Machine-learning estimates, not calculations

[ML-estimated r2SCAN+rVV10] B2 TiRe(100)/cubic SrTe(100) junction (remark: this method failed a lab check: work of separation): work of separation = 1.4 J m-2